At the ML-r²SCAN shifted to the HSE06 gap level, Cs₂SrPa₂O₇ in C2, No. 5 shows an estimated absorption threshold measured from the band-gap energy of 0.468 eV.
At the ML-r²SCAN+rVV10 shifted to the HSE06 gap level, CsKMgBr4 in I4mm shows an estimated absorption threshold measured from the band-gap energy of 0.180 eV.
At the ML-r²SCAN shifted to the HSE06 gap level, Cs3Er(PO4)2 in P-3m1 (remark: 4f levels left out) shows an estimated absorption threshold measured from the band-gap energy of 0.579 eV.
According to ML-r²SCAN shifted to the HSE06 gap, NaSnBrF₂ in P4mm, No. 99 has an estimated absorption threshold measured from the band-gap energy of 0.515 eV.